Estimates for ideal, clean interfaces

- La2BiO2(103) on a CaSc2O4(001) substrate: ML-r2SCAN+rVV10 (remark: this method failed a lab check: work of separation) W_sep 1.29 J/m2
- Fd-3m Ti2C(111) on Imm2 Cu2GeTe3(101): ML-r2SCAN+rVV10 W_sep 3.05 J/m2
- Rb2SnCl6(100) on a CsCuO(100) substrate: ML-r2SCAN+rVV10 W_sep 0.45 J/m2
- LaOCl(001) on a BaZrN2(001) substrate: ML-r2SCAN+rVV10 W_sep 0.48 J/m2